Machine-learning estimates, not calculations

When one Cu atom in place of a host Hf atom paired with the Fe-on-Hf substitution at nearest-neighbour distance in monoclinic HfO2 (space group P21/c) is calculated with estimated HSE06, the binding energy for Cu_Hf(-3) + Fe_Hf(-2) → Cu_Hf–Fe_Hf(-5) is -0.97 eV.
We ran ML-estimated HSE06 on a complex of boron on the silicon site and a scandium atom occupying a silicon site in α-quartz SiO2 and found that its binding energy (positive if they attract) (B_Si(0) + Sc_Si(-1) → B_Si–Sc_Si(-1)) is 0.95 eV.